Task: estimate the ML-r²SCAN+U result for KGdCu₂Cl₈ (P1̄, triclinic).
Answer: distance to the next conduction band of its spin 0.12 eV

Q: What does ML-r2SCAN meta-GGA give for InV₃O₈ (P2₁/m, monoclinic)?
A: The distance to the next conduction band of its spin is 0.01 eV.

Q: What does ML-r²SCAN+U give for Mg2FeV2O8 (C2/c)?
A: The distance to the next conduction band of its spin is 0.00 eV.

Task: estimate the ML-r²SCAN+rVV10 result for MnC₁₀O₂Cl₈H₈ (P1̄, triclinic).
Answer: distance to the next conduction band of its spin 0.09 eV

Task: estimate the ML-r²SCAN+U result for ScCrWO₆ (P3̄1c, trigonal).
Answer: distance to the next conduction band of its spin 0.02 eV

Q: What does ML-r²SCAN+U give for Na₃MnFe₄BiO₁₁ (C2/m, monoclinic)?
A: The distance to the next conduction band of its spin is 0.13 eV.

Q: What does ML-r²SCAN+U give for Co2Bi2O7 (P-1)?
A: The distance to the next conduction band of its spin is 0.17 eV.

Task: estimate the ML-r²SCAN+U result for Ca₄MnO₅ (Cm, monoclinic).
Answer: distance to the next conduction band of its spin 0.27 eV

Q: What does ML-r²SCAN+rVV10 give for Rb₂Cr₂Hg₂Ge₂Se₁₁ (C2, monoclinic)?
A: The distance to the next conduction band of its spin is 0.11 eV.

Task: estimate the ML-r²SCAN+rVV10 result for KYMnSe₃ (Cmcm, orthorhombic).
Answer: distance to the next conduction band of its spin 0.02 eV

Q: What does ML-r²SCAN+rVV10 give for K₂InNpCl₆ (C2/m, monoclinic)?
A: The distance to the next conduction band of its spin is 0.02 eV.

Task: estimate the ML-r²SCAN+U result for SrCo₂F₆ (P3̄1m, trigonal).
Answer: distance to the next conduction band of its spin 0.01 eV